Values estimated by a neural network

amorphous Co87B11Fe2 by ML-DFT-r2SCAN (remark: a learned potential made the glass; the modulus is about 15% above a fully relaxed glass's) => elastic modulus 162 GPa
melt-quenched amorphous aluminum tantalum oxide (Ta/(Al+Ta) = 0.26) by ML-r2SCAN+rVV10 (remark: a learned potential made the glass) => elastic modulus 138 GPa
melt-quenched amorphous tin indium silicon zirconium oxide (In/(Sn+In+Si+Zr) = 0.31, Si/(Sn+In+Si+Zr) = 0.3, Zr/(Sn+In+Si+Zr) = 0.05) by ML-r2SCAN+rVV10 (remark: a learned potential made the glass) => elastic modulus 99 GPa
melt-quenched amorphous titanium aluminum silicon hafnium oxide (Al/(Ti+Al+Si+Hf) = 0.37, Si/(Ti+Al+Si+Hf) = 0.11, Hf/(Ti+Al+Si+Hf) = 0.06) by ML-r2SCAN+rVV10 (remark: a learned potential made the glass) => elastic modulus 129 GPa